Machine-learning estimates, not calculations

With surrogate r²SCAN+rVV10, we obtain for Fddd TiSi2(010) on I4/mcm Co2B(110) a work of separation of 4.6 J/m².
With surrogate r²SCAN+rVV10, we obtain for Pt$_2$Ge(10$\bar{1}$0) on top of LuRh$_2$(110) a work of separation of 3.96 J/m².
Calculations on Al(111) on top of Ga$_4$GeO$_8$(001) with surrogate r²SCAN+rVV10 (remark: this method failed a lab check: work of separation) yield a work of separation of 1.9 J/m².
With surrogate r²SCAN+rVV10, we obtain for the Hf(0001)–MoO$_2$($\bar{1}$01) interface (remark: this method has passed no lab check, and failed one on pairs that react) a work of separation of 4.05 J/m².
Calculations on Hf$_3$AlN(001) on top of WS$_2$(0001) with surrogate r²SCAN+rVV10 (remark: this method failed a lab check: work of separation) yield a work of separation of 1.31 J/m².
With surrogate r²SCAN+rVV10, we obtain for Sc$_3$InN(100) on top of YNi$_2$(100) a work of separation of 2.7 J/m².
Calculations on Ni$_3$P(110) on top of TiW(111) [bcc (111)] with surrogate r²SCAN+rVV10 yield a work of separation of 4.27 J/m².
Calculations on LaZn$_5$(10$\bar{1}$0) on top of Cu$_3$Ge(100) with surrogate r²SCAN+rVV10 yield a work of separation of 2.26 J/m².
Calculations on WB$_2$(0001) on top of TiC(100) with surrogate r²SCAN+rVV10 yield a work of separation of 4.69 J/m².
Calculations on LaRh$_2$(111) on top of CaI$_2$(0001) with surrogate r²SCAN+rVV10 (remark: this method failed a lab check: work of separation) yield a work of separation of 0.52 J/m².
With surrogate r²SCAN+rVV10, we obtain for Ta$_2$Ni(110) on top of ErNiSb(110) (remark: this method failed a lab check: work of separation) a work of separation of 3.37 J/m².
With surrogate r²SCAN+rVV10, we obtain for Cu(110) on top of YAg(100) a work of separation of 3.49 J/m².
Calculations on ScVO$_4$(100) on top of Lu$_2$Si$_2$O$_7$(010) with surrogate r²SCAN+rVV10 yield a work of separation of 1.07 J/m².
Calculations on Ru(0001) on top of ZrRu(100) with surrogate r²SCAN+rVV10 yield a work of separation of 4.69 J/m².
With surrogate r²SCAN+rVV10, we obtain for TiSe(10$\bar{1}$0) on top of Cr$_2$AlC(0001) a work of separation of 3.1 J/m².
Calculations on VIr$_3$(100) on top of MgGeN$_2$(010) with surrogate r²SCAN+rVV10 (remark: this method failed a lab check: work of separation) yield a work of separation of 3.99 J/m².
With surrogate r²SCAN+rVV10, we obtain for CuPd(110) on TaN-ended TaN(0001) (ε-TaN structure) (remark: this method has passed no lab check, and failed one on pairs that react) a work of separation of 2.33 J/m².
With surrogate r²SCAN+rVV10, we obtain for Co$_2$FeSi(110) on top of LaRh(001) a work of separation of 2.98 J/m².
Calculations on MgB$_2$(10$\bar{1}$0) on top of NbB$_2$(10$\bar{1}$1) with surrogate r²SCAN+rVV10 yield a work of separation of 3.3 J/m².
With surrogate r²SCAN+rVV10, we obtain for Hf$_3$Te$_2$(001) on top of Ni(100) a work of separation of 1.55 J/m².
With surrogate r²SCAN+rVV10, we obtain for Cu3Au(111) on HfGeO4(112) (scheelite structure) (remark: this method failed a lab check: a work of adhesion's change between two substrates) a work of separation of 1.54 J/m².
Calculations on MgBe$_2$N$_2$(0001) on top of CaAl$_4$O$_7$(11$\bar{1}$) with surrogate r²SCAN+rVV10 yield a work of separation of 1.24 J/m².
Calculations on the Pt(111)–diamond-structured C(110) interface with surrogate r²SCAN+rVV10 (remark: this method failed its lab check) yield a work of separation of 4.18 J/m².
Calculations on I4/mmm ZrH2(112) on Fm-3m LuS(100) with surrogate r²SCAN+rVV10 yield a work of separation of 1.33 J/m².